* MoO2 (space group R3m, #160), niobium substituting for molybdenum (Nb_Mo): ML-DD-RSH-CAM (remark: further charges may be stable) charge-state transition level (-/0) referenced to the VBM 0.3 eV
* Cu2MgSiSe4 (space group Pmn21), Al on Mg's site: ML-DD-RSH-CAM (remark: further charges may be stable) charge-state transition level (-/0) referenced to the VBM 2.7 eV
* cubic ZrW2O8 (space group P213, #198), gadolinium substituting for zirconium (Gd_Zr): ML-r2SCAN with HSE06 band edges (remark: further charges may be stable; 4f levels left out) charge-state transition level (-/0) referenced to the VBM 1.5 eV
* C9H17B10NO (space group P-1, #2), aluminum substituting for oxygen (Al_O): ML-HSE06 (remark: further charges may be stable) charge-state transition level (-/0) referenced to the VBM 3.4 eV
* LaSi2P6 (space group Cmc21), Ge on P's site: ML-r2SCAN with HSE06 band edges (remark: further charges may be stable) charge-state transition level (-/0) referenced to the VBM 0.2 eV
* Ge3N4 (space group P63/m, #176), carbon substituting for nitrogen (C_N): ML-r2SCAN with HSE06 band edges (remark: further charges may be stable) charge-state transition level (-/0) referenced to the VBM 2.0 eV
* Sr2Bi2O5 (space group P21/m, #11), chlorine substituting for oxygen (Cl_O): ML-r2SCAN with HSE06 band edges (remark: further charges may be stable) charge-state transition level (-/0) referenced to the VBM 2.9 eV
* CuZn2GaSe4 (space group I-42m, #121), antisite zinc on the gallium sublattice (Zn_Ga): ML-r2SCAN with HSE06 band edges (remark: further charges may be stable) charge-state transition level (-/0) referenced to the VBM 0.1 eV
* PdN6O14 (space group P21/c, #14), oxygen interstitial (O_i): ML-r2SCAN with HSE06 band edges (remark: further charges may be stable) charge-state transition level (-/0) referenced to the VBM 2.1 eV
* Zn8SbAs7 (space group F-43m, #216), iron substituting for zinc (Fe_Zn): ML-HSE06 (remark: further charges may be stable) charge-state transition level (-/0) referenced to the VBM 0.6 eV
* KMgS11 (space group P-1, #2), bromine substituting for sulfur (Br_S): ML-HSE06 (remark: further charges may be stable) charge-state transition level (-/0) referenced to the VBM 1.1 eV
* AlSb (space group P63mc, #186), magnesium substituting for aluminum (Mg_Al): ML-r2SCAN+rVV10 with HSE06 band edges (remark: further charges may be stable) charge-state transition level (-/0) referenced to the VBM 0.0 eV
* CuAlRa2Se6 (space group R3, #146), oxygen substituting for selenium (O_Se): ML-r2SCAN+rVV10 with HSE06 band edges (remark: further charges may be stable) charge-state transition level (-/0) referenced to the VBM 1.0 eV
* scheelite ZrGeO4, nitrogen substituting for oxygen (N_O): ML-HSE06 (remark: further charges may be stable) charge-state transition level (-/0) referenced to the VBM 2.4 eV
* Zr6ZnInSnN11 (space group P1), N on Sn's site: ML-r2SCAN with HSE06 band edges (remark: further charges may be stable) charge-state transition level (-/0) referenced to the VBM 1.5 eV
* ScB3O6 (space group C2, #5), oxygen interstitial (O_i): ML-r2SCAN with HSE06 band edges (remark: further charges may be stable) charge-state transition level (-/0) referenced to the VBM 2.2 eV
* Ag2SnTe2S (space group Cmc21, #36), nitrogen substituting for tellurium (N_Te): ML-DD-RSH-CAM (remark: further charges may be stable) charge-state transition level (-/0) referenced to the VBM 0.1 eV
* In3AsSe3 (space group Cm, #8), antimony substituting for selenium (Sb_Se): ML-HSE06 (remark: further charges may be stable) charge-state transition level (-/0) referenced to the VBM 0.5 eV
* CdZn4Se4S (space group Imm2, #44), indium substituting for zinc (In_Zn): ML-HSE06 (remark: further charges may be stable) charge-state transition level (-/0) referenced to the VBM 2.4 eV
* BaMg5As4 (space group P-3m1), K on Ba's site: ML-HSE06 (remark: further charges may be stable) charge-state transition level (-/0) referenced to the VBM 0.0 eV
* Na8Ta2O9 (space group P-1, #2), oxygen vacancy (V_O): ML-r2SCAN with HSE06 band edges (remark: further charges may be stable) charge-state transition level (-/0) referenced to the VBM 5.0 eV
* Hf3NbAl4Cr3Fe5 (space group P-1), Hf vacancy: ML-HSE06 (remark: further charges may be stable) charge-state transition level (-/0) referenced to the VBM 0.6 eV
* CsAs (space group P21/c), Ge on As's site: ML-r2SCAN+rVV10 with HSE06 band edges (remark: further charges may be stable) charge-state transition level (-/0) referenced to the VBM 0.8 eV
* Sr3SiO (space group Pnma), F on O's site: ML-HSE06 (remark: further charges may be stable) charge-state transition level (-/0) referenced to the VBM 0.9 eV
* BaSrAg2S2F2 (space group P4mm, #99), sulfur vacancy (V_S): ML-HSE06 (remark: further charges may be stable) charge-state transition level (-/0) referenced to the VBM 2.7 eV
* BPS4 (space group I222), Si on B's site: ML-HSE06 (remark: further charges may be stable) charge-state transition level (-/0) referenced to the VBM 2.4 eV
* MgAl2C2 (space group P-3m1, #164), carbon vacancy (V_C): ML-HSE06 (remark: further charges may be stable) charge-state transition level (-/0) referenced to the VBM 2.3 eV
* GeSi7 (space group P-43m, #215), aluminum substituting for germanium (Al_Ge): ML-HSE06 (remark: further charges may be stable) charge-state transition level (-/0) referenced to the VBM 0.0 eV
* Mg2TeSe (space group R3m), Te on Mg's site: ML-r2SCAN+rVV10 with HSE06 band edges (remark: further charges may be stable) charge-state transition level (-/0) referenced to the VBM 1.8 eV
* BaMg2Bi2 (space group P-3m1, #164), carbon substituting for bismuth (C_Bi): ML-r2SCAN+rVV10 with HSE06 band edges (remark: further charges may be stable) charge-state transition level (-/0) referenced to the VBM 0.1 eV
* Rh2ZrS5 (space group P-1, #2), nitrogen substituting for sulfur (N_S): ML-HSE06 (remark: further charges may be stable) charge-state transition level (-/0) referenced to the VBM 0.3 eV
* RuSeO3 (space group P21/m, #11), carbon substituting for oxygen (C_O): ML-r2SCAN+rVV10 with HSE06 band edges (remark: further charges may be stable) charge-state transition level (-/0) referenced to the VBM 1.4 eV